Surrogate-model predictions

monoclinic HfO2 (space group P21/c), Ag_Hf-Al_Hf complex by ML-HSE06 => binding energy evaluated at the host's own trapped hole's level 0.56 eV
SiC, vacancy-assisted H on C sites (with V_C) in the +1 charge state, 3C by ML-predicted r2SCAN => rate-limiting migration barrier 2.87 eV
α-quartz SiO2, N interstitial directly beside the O_i defect by ML-predicted HSE06 => binding energy of the -1 complex 2.59 eV
wurtzite AlN (space group P63mc), cadmium at an aluminum site paired with substitutional gallium on the aluminum sublattice by surrogate HSE06 => neutral-state association energy 0.03 eV
α-Al2O3, single Zr atom replacing Al adjacent to the Sn-on-Al substitution by surrogate HSE06 => binding energy of the complex formed via Sn_Al(-1) + Zr_Al(+1) → Sn_Al–Zr_Al(0) 1.63 eV